Properties predicted by machine learning for known or invented materials (not simulated directly).

When ordered RaTe0.5Se0.5 (space group R-3m) is calculated with ML-r²SCAN with spin–orbit coupling, the r2SCAN band gap with spin-orbit coupling is 2.03 eV.

We ran ML-DFT (r2SCAN) on AlPdIrO6 (space group Fmmm) and found that its mean-field transition temperature TMF is 132 K.

When HfPd8Ga2 (space group C2/m) is calculated with ML-DFT (r2SCAN), the optical reflectivity R at 633 nm is 56.1 %.

We ran ML-r²SCAN with HSE06's shift on (Hf0.56Sn0.44)O2 glass (remark: a learned potential made the glass; this method failed a lab check) and found that its real part of the refractive index at 633 nm is 2.063.